compound	symmetry	functional	least unscreened plasma energy over polarisations [eV]
ZnMo2Nb3	Cmmm, #65	ML-DFT-r2SCAN	4.1